These calculated values have been blurred a little, so none is exact

Formula  Symmetry  System  Functional  Remark  Result
low quartz (SiO2)  -  vacancy of Si next to interstitial H  approximate HSE06  -  binding energy of the complex formed via v_Si(0) + H_i(+1) → v_Si–H_i(+1) 2.09 eV
monoclinic ZrO2  -  F substituting for O and a single H interstitial side by side  approximate HSE06  at or just beyond a band edge in HSE06  transition level above valence band (0/-2) 5.34 eV
zinc-blende ZnS  -  first-neighbour pair formed by Ag on the Zn sublattice and the Zn vacancy  approximate HSE06  Ag_Zn–v_Zn can rearrange into a lower defect  binding energy of the pair in charge state -2 0 eV
θ-Al2O3  -  Ga_Al-V_O pair  approximate HSE06  -  location of ε(0/-1) above the valence band edge 6.68 eV
monoclinic HfO2  -  1NN complex of a single Ba atom replacing Hf with F substituting for O  approximate HSE06  -  binding energy (positive if they attract) (Fermi level at the conduction band's bottom) 1.14 eV
diamond-cubic Ge  Fd-3m  C at a site normally held by Ge as a nearest neighbour of S at a site normally held by Ge  approximate HSE06  -  reaction energy gain for C_Ge(0) + S_Ge(0) → C_Ge–S_Ge(0) 0.35 eV
β-Ga2O3  C2/m  substitutional nitrogen on the oxygen sublattice paired with nitrogen replacing an oxygen atom  approximate HSE06  -  binding energy associated with N_O(-1) + N_O(-1) → N_O–N_O(-2) -0.9 eV
β-Si3N4  -  substitutional carbon on the silicon sublattice paired with an oxygen atom at an interstitial site  approximate HSE06  C_Si–O_i(-4) can rearrange into a lower defect; some electrons of C_Si–O_i(-4) may be the host's own; C_Si–O_i(-4) may not be converged; some electrons of C_Si–O_i(-6) may be the host's own; C_Si–O_i(-6) may not be converged; C_Si–O_i can rearrange into a lower defect  E(-4/-6) − E_VBM 5.52 eV
3C-SiC  -  As_i^+1, unpaired electrons: 2  approximate r2SCAN  If the spin changes on the way, to 0 unpaired electrons, the barrier in r2SCAN could be as low as 3.18 eV; If the spin changes on the way, to 0 unpaired electrons, the barrier in HSE06 could be as low as 3.10 eV  migration barrier (in all three dimensions) 3.52 eV
wurtzite AlN  -  nearest-neighbour pair of substitutional S on the N site and a single Zr atom replacing Al  approximate HSE06  -  ε(0/-1) referenced to the valence band edge 6 eV
c-BAs  -  nearest-neighbor pair of an arsenic atom occupying a boron site and arsenic at a boron site  approximate HSE06  -  E(+3/+2) − E_VBM 0.57 eV
rhombohedral LaAlO3  -  vacancy on the O site beside Hf on the Al site  approximate HSE06  -  E(+1/0) − E_VBM 5.05 eV
2H-MoS2  P63/mmc  O on S's site next to a vacancy of S  approximate HSE06  -  fixed-charge binding energy for O_S(0) + v_S(0) → O_S–v_S(0) 0.12 eV
GaSb  -  Br interstitial in the -1 charge state, zinc-blende  approximate HSE06  In r2SCAN, at the highest saddle, a mostly filled level lies 0.26 eV above the host's conduction edge, so with that method's gap the defect may not hold this charge there  long-range migration barrier (in all three dimensions) 1.04 eV
ZnO  P63mc  N migration by the vacancy mechanism, wurtzite, on O's site, paired with a vacancy of O, charge +1  approximate r2SCAN  -  activation energy for migration (within the (0 0 1) plane) 1.67 eV
BN  F-43m  hydrogen migration by the interstitial mechanism, zinc-blende, charge -1  approximate r2SCAN  -  diffusion barrier (in all three dimensions) 1.26 eV
crystalline InGaZnO4, with Ga and Zn ordered in rows  -  nearest-neighbor pair of a F_i interstitial and fluorine substituting for oxygen  approximate HSE06  F_i(+1) can rearrange into a lower defect; F_i can rearrange into a lower defect  binding energy associated with F_O(+1) + F_i(+1) → F_O–F_i(+2) 0.45 eV
Hf0.5Zr0.5O2 in hafnia's polar orthorhombic form, with Hf and Zr in alternate (001) planes  -  single La atom replacing Zr with N substituting for O as its nearest neighbour  approximate HSE06  -  energy released by the reaction La_Zr(-1) + N_O(+3) → La_Zr–N_O(+2) 1.03 eV
zinc-blende ZnSe  F-43m  one Li atom in place of a host Zn atom and substitutional In on the Zn site side by side  approximate HSE06  -  binding energy with the Fermi level at the conduction band's bottom 0.22 eV
cubic GaAs  -  nitrogen substituting for arsenic next to tellurium in place of one arsenic atom  approximate HSE06  -  binding energy (positive if they attract) (Fermi level at mid-gap) 0.24 eV
Si2N2O  -  0 state of mobile interstitial Pd, orthorhombic  approximate r2SCAN  -  rate-limiting migration barrier (along [0 0 1]) 0.69 eV
wurtzite BeO  P63mc  nearest-neighbor pair of a Be vacancy and a vacant Be site  approximate HSE06  v_Be–v_Be(-4) may not be converged; v_Be–v_Be can rearrange into a lower defect  pair binding energy for a Fermi level at mid-gap -2.31 eV
WSe2  P63/mmc  Mo on interstitial sites, q = +1, bulk 2H, unpaired electrons: 5  approximate HSE06  -  migration barrier (within the (0 0 1) plane) 0.7 eV
hexagonal La2O3  -  interstitial H  approximate HSE06  -  +1/-1 thermodynamic level (from VBM) 2.81 eV
bixbyite In2O3  -  Ga_In-Si_In pair  approximate HSE06  -  binding energy (positive if they attract) (Ga_In(0) + Si_In(+1) → Ga_In–Si_In(+1)) -0.43 eV
tetragonal SrTiO3  -  complex of the Ti vacancy and a vacancy left by a missing O atom at nearest-neighbour separation  approximate HSE06  sensitive to the host's soft mode; the perfect host can distort, which the reference lacks; the host may rearrange around v_O–v_Ti(+1); the host may rearrange around v_Ti(-1); v_Ti can rearrange into a lower defect  binding energy for v_O(+2) + v_Ti(-1) → v_O–v_Ti(+1) 1.65 eV
α-GaN  -  C_Ga-V_Ga pair  approximate HSE06  -  binding energy at E_F = the valence band's top 0.89 eV
TiO2  I41/amd  migration of interstitial Zn, anatase, charge +2  approximate HSE06  -  migration enthalpy (in all three dimensions) 0.15 eV
zinc-blende SiGe  F-43m  As on Si's site next to a vacancy of Si, an ordered alloy  approximate HSE06  As_Si–v_Si(+1) can rearrange into a lower defect; As_Si–v_Si(0) can rearrange into a lower defect  ε(+1/0) − E_V 0.05 eV
rock-salt MgO  -  B_Mg substitutional defect directly beside substitutional B on the Mg site  approximate HSE06  -  ε(0/-1) − E_V 7.04 eV
C  Fd-3m  Al atom occupying a C site  approximate HSE06  -  (+1/0) level measured from the valence band maximum -0.42 eV
zinc-blende CdTe  F-43m  As_Te substitution next to an In atom occupying a Cd site  approximate HSE06  -  neutral complex dissociation energy 1.51 eV